Estimated by a model fitted to DFT

ML-estimated r²SCAN+rVV10 gives a film of cubic Cu3Au(111) on orthorhombic BaI2(001) (remark: this method failed a lab check: work of separation) a work of separation of 0.65 J/m². ML-estimated r²SCAN+rVV10 gives a film of tetragonal SrCu2O2(100) on monoclinic Nb2O5(100) a work of separation of 1.56 J/m². ML-estimated r²SCAN+rVV10 gives a film of orthorhombic PdSi(101) on orthorhombic AlInN2(010) [wurtzite (10-10)] (remark: this method failed a lab check: work of separation) a work of separation of 2.25 J/m². ML-estimated r²SCAN+rVV10 predicts that I4/mmm In(110) on Pnma PtGe(001) has a work of separation of 1.6 J/m². ML-estimated r²SCAN+rVV10 gives a film of cubic YPt3(110) on 4H-CdBr2(0001) (remark: this method failed a lab check: work of separation) a work of separation of 0.85 J/m². ML-estimated r²SCAN+rVV10 predicts that a film of cubic CaTe(100) on orthorhombic RuAs2(101) has a work of separation of 0.83 J/m². ML-estimated r²SCAN+rVV10 gives a film of cubic AlP(110) on orthorhombic LaGaO3(001) a work of separation of 2.07 J/m². ML-estimated r²SCAN+rVV10 gives a film of orthorhombic ScAlN2(110) [wurtzite (10-10)] on trigonal SiO2(10-11) a work of separation of 2.67 J/m². ML-estimated r²SCAN+rVV10 predicts that Cmcm TaB(001) on Pnma LaAsTe(101) (remark: this method failed a lab check: work of separation) has a work of separation of 1.55 J/m². ML-estimated r²SCAN+rVV10 predicts that a film of chalcopyrite ZnSnSb2(110) on half-Heusler ZrCoBi(110) has a work of separation of 2.08 J/m². ML-estimated r²SCAN+rVV10 predicts that a film of tetragonal FePt(100) on orthorhombic Ag2BaSnS4(001) (remark: this method failed a lab check: work of separation) has a work of separation of 2.05 J/m². ML-estimated r²SCAN+rVV10 predicts that a film of CsCl-type HoHg(110) on orthorhombic AlGaN2(010) [wurtzite (10-10)] (remark: this method failed a lab check: work of separation) has a work of separation of 2.62 J/m². ML-estimated r²SCAN+rVV10 gives a film of bcc Li(100) on half-Heusler VFeSb(110) (remark: this method failed a lab check: work of separation) a work of separation of 1.93 J/m². ML-estimated r²SCAN+rVV10 predicts that a film of orthorhombic NiGe(101) on hexagonal BeO(11-20) (remark: this method failed a lab check: work of separation) has a work of separation of 0.72 J/m². ML-estimated r²SCAN+rVV10 gives a film of rhombohedral Ca2PI(0001) on rhombohedral Ga2O3(0001) a work of separation of 0.24 J/m². ML-estimated r²SCAN+rVV10 gives a film of scheelite-type CaZnF4(101) on cubic LaN(100) a work of separation of 1.27 J/m².